Predictions of a model fitted to DFT (not simulated directly):

formula & functional & remark & valence offset (film less substrate) [eV] \\
\hline
P-3m1 MgCl2(0001) on Pnnm CaBr2(100), fit 3 & ML-r²SCAN+rVV10 with HSE06 band edges & - & -0.75 \\
CsAgO (110)/Sr₄P₂O (001) junction & ML-r²SCAN+rVV10 with HSE06 band edges & - & -2.03 \\
LiZnP (110)/ErAuSn (100) junction & ML-r²SCAN+rVV10 with HSE06 band edges & 4f levels left out & -1.02 \\
Na₂S (111)/AlAs (100) junction & ML-r²SCAN+rVV10 with HSE06 band edges & - & -1.91 \\
P-3m1 ZrSe2(0001) on Pnma CaSnO3(001) & ML-r²SCAN+rVV10 with HSE06 band edges & - & 1.69 \\
P42/mnm GeO2(110) on Fm-3m Li3Sb(110) & ML-r²SCAN+rVV10 with HSE06 band edges & - & -3.52 \\
KNdTe₂ (101̄1)/rhombohedral InSe (0001) junction & ML-r²SCAN+rVV10 with HSE06 band edges & 4f levels left out & 0.78 \\
F-43m BeS(110) on P-43m Cu3TaTe4(110) & ML-r²SCAN+rVV10 with HSE06 band edges & - & -2.08 \\
Ba₃P₄ (010)/V₂MoO₈ (010) junction & ML-r²SCAN+rVV10 with HSE06 band edges & - & 1.59 \\
Bi₂Se₃ (0001)/RuSb₂ (110) junction & ML-r²SCAN+rVV10 with HSE06 band edges & - & -0.36 \\
RuAl₂ (001)/TlCl (100) junction & ML-r²SCAN+rVV10 with HSE06 band edges & - & 1.92 \\
F-43m AlAs(110) on Pm-3m KZnF3(100) & ML-r²SCAN+rVV10 with HSE06 band edges & - & 3.68 \\